Properties predicted by machine learning for real and hypothetical materials.

With ML-r²SCAN+rVV10, we obtain for glassy In2O3–Ga2O3–SnO2–MgO (38.9 mol% In2O3, 19.8 mol% Ga2O3, 33.3 mol% SnO2, 7.9 mol% MgO) (remark: a learned potential made the glass) an avg. CN of cations of 5.42. Calculations on K2RbTaTe4 (I-42m, no. 121) with ML-r²SCAN+rVV10 shifted to the HSE06 gap yield a n∞ of 2.39. Calculations on a Fe substitutional on Mg in ordered Mg0.75Zn0.25Se (P-43m, no. 215) with ML-r²SCAN+rVV10 with HSE06 band edges (remark: further charges may be stable) yield a (0/+) defect level below the bottom of the conduction band of 2.22 eV. With ML-r²SCAN+SOC, we obtain for KMg5AlBi2As2 (Pmc2_1, no. 26) an energy separation of the spin-split valence bands of 10.82 meV. Calculations on the (10-10) KScCr2O8 surface (P-3m1, no. 164) with ML-r²SCAN yield a predicted surface electronic gap of 1.88 eV. Calculations on BiScP2O8 (P-3m1, no. 164) with ML-r²SCAN yield an energy separation ΔE to the next valence band of 0.111 eV. With ML-r²SCAN+U, we obtain for CrRuF6 (P1) a pressure coefficient of the band gap dE_g/dP of -1 meV/GPa. Calculations on HgLa2Se3 (Immm) with ML-r²SCAN yield a density of 6.54 g/cc. Calculations on Rh4CuGa3 (P4/mmm, no. 123) with ML-r²SCAN yield a transverse sound velocity of 2.92 km/s. With ML-HSE06, we obtain for Ca2TiSnO6 (C2/m) a refraction index of 2.06. With ML-r²SCAN, we obtain for Ca2PtB10 (Pbam) a predicted E_gap with SO coupling of 0.00 eV. Calculations on TaCoRh (P6_3/mmc, no. 194) with ML-r²SCAN yield a solar absorptance αs (opaque) of 42.7 %. Calculations on Cu3ZrO2(PO4)2 (P2_1/m, no. 11) (at a temperature of 300 K) with ML-r²SCAN yield a κph ∥ c of 1.89 W/(m K). With ML-r²SCAN, we obtain for ZnCe2N3 (P63/mmc) a tensile modulus of 163 GPa. Calculations on SrCa3V4O12 (Pm, no. 6) with ML-r²SCAN+U yield an energy of formation including the spin-orbit interaction of -2.98 eV per atom. With ML-r²SCAN, we obtain for Y4Zr6Ni17Ge9 (Cm, no. 8) a negative ratio of transverse to axial strain of 0.283. With ML-r²SCAN, we obtain for Li2SnTeO6 (Pnn2) a maximum squared thickness-shear coupling factor of 3.6 %. With ML-r²SCAN, we obtain for LuRu2Ge2 (Cc, no. 9) a density of 10.1 g/cc. Calculations on Ag4PIr3S8 (Pnma, no. 62) with ML-r²SCAN yield a binding energy of the hole polaron of 8.4 meV. With ML-PBEsol, we obtain for Y4Sc2Sn2Ge3N5 (C2/m, no. 12) a net magnetization of 0.000 μB per atom. With ML-r²SCAN, we obtain for SrZn2P3 (Cmcm, no. 63) a bare Drude plasma energy of 3.52 eV. With ML-r²SCAN+rVV10 shifted to the HSE06 gap, we obtain for Bi3AsTe3 (P2_1/m, no. 11) a n∞ of 5.58. Calculations on Sr2Rh2Mg3 (C2/m, no. 12) with ML-r²SCAN yield an interband imaginary permittivity ε″ at 5 eV of 2.70. With ML-r²SCAN+U shifted to the HSE06 gap, we obtain for YCo4Au3O12 (Im-3) a photovoltaic efficiency limit of a 0.5 μm film from direct optical transitions of 3.9 %. With ML-r²SCAN+rVV10, we obtain for Pb4BaS5 (I4/mmm, no. 139) a net magnetization of 0.000 μB per atom. With ML-HSE06, we obtain for a Ge substitutional on As in CdAlAsSe (R3m, no. 160) (remark: further charges may be stable) a (-/0) defect level below the bottom of the conduction band of 1.43 eV. With ML-r²SCAN shifted to the HSE06 gap, we obtain for SrZnGeF6 (P3, no. 143) a n∞ of 1.63. Calculations on Ba4Cu4Te3S3 (P1, no. 1) with ML-r²SCAN yield an electron polaron binding energy of 27 meV. With ML-r²SCAN, we obtain for K2Na2IrO4 (C2/m, no. 12) an energy separation to the next valence band of the same spin of 0.353 eV. Calculations on SrCa3TiN4 (Cm, no. 8) with ML-r²SCAN yield a C66 of 38.9 GPa. With ML-r²SCAN, we obtain for Y2MgRh4Zn3 (P-4m2) a solar absorptance αs (opaque) of 38.0 %. Calculations on VZnMn4 (F-43m, no. 216) with ML-r²SCAN (remark: probably metallic, and in good metals electrons carry most of the heat) yield a theoretical minimum κL of 1.11 W/(m K).